# Predictions of a model fitted to DFT for known or invented materials (not calculations)

[ML-HSE06] cubic ordered Mg0.25Cd0.75Se in P-43m, #215, Mg vacancy (V_Mg) (remark: further charges may be stable): transition level above valence band (0/-1) = 0.91 eV
[ML-r2SCAN+rVV10] monoclinic Mg3(TeO3)2Br2 in C2/m, #12: hole mass = 2.31 m_e
[ML-r²SCAN] triclinic SrCa2La3CuO8 in P-1, #2: static dielectric constant = 21.3
[ML-r2SCAN+rVV10] CaNiBN in P4/nmm: bulk modulus = 143 GPa
[ML-r²SCAN] cubic Ta3Nb12Co8Mo in F-43m, #216, (100) surface: work function = 4.02 eV
[ML-HSE06] monoclinic NaRb5GeSe5 in Pm, #6: estimated band gap = 2.30 eV
[ML-r²SCAN] Cu with F in solid solution (700 K): free energy of segregation to grain boundaries = -0.92 eV
[ML-r2SCAN+rVV10 with HSE06 band edges] cubic ordered Cd0.875Zn0.125Te in F-43m, #216, Te-site F (F_Te), at the defect's most favorable μ limit (remark: further charges may be stable): formation energy with Fermi level in mid gap = 1.41 eV
[ML-PBEsol+SOC] trigonal CaTa2N3 in P-3m1, #164: phonon-limited resistivity at 300 K = 56 μΩ cm
[ML-r2SCAN+rVV10] Pt (001) coating on RhSi (110) (remark: this method failed a lab check): work of separation = 4.11 J/m²
[ML-r2SCAN+rVV10] triclinic C13H11BrO2Se in P-1, #2: formation energy = -0.10 eV/atom
[ML-r2SCAN+rVV10] NbTe4I (2L) (remark: this method failed a lab check): work of separation = 0.284 J/m²